Surrogate-model predictions

Cmcm YGe(010) on P63/mmc Ti2AlN(0001) by surrogate r2SCAN+rVV10 => interfacial work of separation 3.4 J/m^2
ZrB2 (10-11) deposited on ThP (100) by surrogate r2SCAN+rVV10 => interfacial work of separation 2.1 J/m^2
I4/mmm NbPd3(001) on I41/amd Mo2N(001) by surrogate r2SCAN+rVV10 => interfacial work of separation 4.1 J/m^2
MoSi2 (101) deposited on CuPN2 (100) by surrogate r2SCAN+rVV10 (remark: this method failed a lab check: work of separation) => interfacial work of separation 2.9 J/m^2
RuB2 (100) deposited on Mo5Si3 (101) by surrogate r2SCAN+rVV10 => interfacial work of separation 4.3 J/m^2
Pt3Si (11-1) deposited on TiO2 (101) [P42/mnm] by surrogate r2SCAN+rVV10 (remark: this method failed a lab check: work of separation) => interfacial work of separation 1.7 J/m^2
Ni2In3 (01-11) deposited on Ge (100) by surrogate r2SCAN+rVV10 (remark: this method failed a lab check: work of separation) => interfacial work of separation 1.9 J/m^2
TiSi2 (111) [Fddd] deposited on Si (100) by surrogate r2SCAN+rVV10 (remark: this method failed a lab check: work of separation) => interfacial work of separation 2 J/m^2
tetragonal GeO2 (110) deposited on GaSb (110) by surrogate r2SCAN+rVV10 => interfacial work of separation 0.9 J/m^2
Fm-3m K2S(110) on F-43m ScPdSb(110) by surrogate r2SCAN+rVV10 => interfacial work of separation 0.8 J/m^2
PbSb2O6 (11-20) deposited on PbO (100) by surrogate r2SCAN+rVV10 => interfacial work of separation 0.5 J/m^2
ErAs (100) deposited on Hf2S (0001) by surrogate r2SCAN+rVV10 => interfacial work of separation 2.6 J/m^2
Au (111) deposited on Pd3Te2 (010) by surrogate r2SCAN+rVV10 => interfacial work of separation 1.8 J/m^2
FePt (001) deposited on CaCd2As2 (10-11) by surrogate r2SCAN+rVV10 (remark: this method failed a lab check: work of separation) => interfacial work of separation 2.6 J/m^2
GaGeTe (0001) deposited on K2Pt (111) by surrogate r2SCAN+rVV10 => interfacial work of separation 0.3 J/m^2
Ca (110) deposited on AlInN2 (110) [wurtzite (10-10)] by surrogate r2SCAN+rVV10 (remark: this method failed a lab check: work of separation) => interfacial work of separation 2.4 J/m^2